Neural-network predictions:

We ran ML-r2SCAN+rVV10 with HSE06 band edges on a ZrO<sub>2</sub>(11-1) (P2<sub>1</sub>/c)/LaSeF(10-10) (P6<sub>3</sub>/mmc) heterostructure, fit 2 and found that its valence-band edge of the film above that of the substrate is -2.06 eV.

When a Si<sub>3</sub>N<sub>4</sub>(10-10) (P31c)/SrSi<sub>6</sub>N<sub>8</sub>(010) (Imm2) heterostructure is calculated with ML-r2SCAN+rVV10 with HSE06 band edges, the valence-band edge of the film above that of the substrate is -0.14 eV.

We ran ML-r2SCAN+rVV10 with HSE06 band edges on Fm-3m BaO(100) on I-4 ZnIn2Se4(100) and found that its valence-band edge of the film above that of the substrate is 1.18 eV.

We ran ML-r2SCAN+rVV10 with HSE06 band edges on a K<sub>2</sub>O(110) (Fm-3m)/Te(10-10) (P3<sub>1</sub>21) heterostructure and found that its valence-band edge of the film above that of the substrate is -0.97 eV.

We ran ML-r2SCAN+rVV10 with HSE06 band edges on an AgInO<sub>2</sub>(01-12) (R-3m)/TiO<sub>2</sub>(110) (P4<sub>2</sub>/mnm) heterostructure and found that its valence-band edge of the film above that of the substrate is 1.15 eV.

We ran ML-r2SCAN+rVV10 with HSE06 band edges on a Ge<sub>2</sub>As<sub>2</sub>Te<sub>5</sub>(0001) (P-3m1)/ScAlN<sub>2</sub>(100) (Pmc2<sub>1</sub>) [wurtzite (11-20)] heterostructure and found that its valence-band edge of the film above that of the substrate is 0.76 eV.

When F-43m LiAlGe(110) on Cmc21 HfGeTe4(010) is calculated with ML-r2SCAN+rVV10 with HSE06 band edges, the valence-band edge of the film above that of the substrate is 0.43 eV.

When a SrS<sub>2</sub>(001) (I4/mcm)/Al<sub>2</sub>O<sub>3</sub>(01-12) (R-3c) heterostructure is calculated with ML-r2SCAN+rVV10 with HSE06 band edges, the valence-band edge of the film above that of the substrate is 2.91 eV.

When a ZnSe(110) (F-43m)/SnF<sub>4</sub>(001) (I4/mmm) heterostructure is calculated with ML-r2SCAN+rVV10 with HSE06 band edges, the valence-band edge of the film above that of the substrate is 5.20 eV.

When a SnSe(100) (Pnma)/CaAl<sub>4</sub>O<sub>7</sub>(100) (C2/c) heterostructure is calculated with ML-r2SCAN+rVV10 with HSE06 band edges, the valence-band edge of the film above that of the substrate is 3.09 eV.

We ran ML-r2SCAN+rVV10 with HSE06 band edges on a K<sub>2</sub>Se(111) (Fm-3m)/TiO<sub>2</sub>(112) (I4<sub>1</sub>/amd) heterostructure and found that its valence-band edge of the film above that of the substrate is 3.14 eV.

We ran ML-r2SCAN+rVV10 with HSE06 band edges on a CsCl(110) (Pm-3m)/LaOF(100) (P4/nmm) heterostructure, fit 3 and found that its valence-band edge of the film above that of the substrate is -0.73 eV.

We ran ML-r2SCAN+rVV10 with HSE06 band edges on a SiO<sub>2</sub>(100) (P4<sub>1</sub>2<sub>1</sub>2)/Sr<sub>2</sub>NI(0001) (R-3m) heterostructure and found that its valence-band edge of the film above that of the substrate is -3.57 eV.

We ran ML-r2SCAN+rVV10 with HSE06 band edges on a Ga<sub>2</sub>O<sub>3</sub>(0001) (R-3c)/Ba<sub>5</sub>Ta<sub>4</sub>O<sub>15</sub>(0001) (P-3m1) heterostructure and found that its valence-band edge of the film above that of the substrate is 0.12 eV.

We ran ML-r2SCAN+rVV10 with HSE06 band edges on an YInO<sub>3</sub>(11-20) (P6<sub>3</sub>cm)/CsPbBr<sub>3</sub>(010) (Pnma) heterostructure and found that its valence-band edge of the film above that of the substrate is -2.15 eV.

We ran ML-r2SCAN+rVV10 with HSE06 band edges on a Rh<sub>2</sub>O<sub>3</sub>(100) (Pbcn)/NaBiO<sub>3</sub>(0001) (R-3) heterostructure and found that its valence-band edge of the film above that of the substrate is 2.27 eV.